# Estimates from a network trained on simulations for possibly hypothetical materials

With ML-r²SCAN, we obtain for Zr3Ga2 on a c-BN(110) substrate an interfacial energy γ of 2.86 J m⁻².
Calculations on PtGe on a diamond(001) substrate with ML-r²SCAN yield an interfacial energy γ of 4.21 J m⁻².
With ML-r²SCAN, we obtain for Hf3Rh5 on a diamond(001) substrate an interfacial energy γ of 4.12 J m⁻².
With ML-r²SCAN, we obtain for ZrNi3 on a ZnS(110) substrate an interfacial energy γ of 0.66 J m⁻².
With ML-r²SCAN, we obtain for TiCu2Al on a GaN(10-10) substrate an interfacial energy γ of 0.76 J m⁻².
With ML-r²SCAN, we obtain for V2C on an AlN(000-1) substrate an interfacial energy γ of 2.97 J m⁻².
Calculations on Pt2Sn3 on an AlGaN2(10-10) substrate with ML-r²SCAN yield an interfacial energy γ of 1.80 J m⁻².
Calculations on Ni3Ge on β-Ga2O3(001) with ML-r²SCAN yield an interfacial energy γ of 1.80 J m⁻².
Calculations on Pt2Sn3 on an AlSb(110) substrate with ML-r²SCAN yield an interfacial energy γ of 0.37 J m⁻².
Calculations on Sc3In on an AlGaN2(0001) substrate with ML-r²SCAN yield an interfacial energy γ of -2.17 J m⁻².
Calculations on V2AlC on a 3C-SiC(001) substrate with ML-r²SCAN yield an interfacial energy γ of 1.44 J m⁻².
Calculations on ErS on a GaN(0001) substrate with ML-r²SCAN yield an interfacial energy γ of 0.60 J m⁻².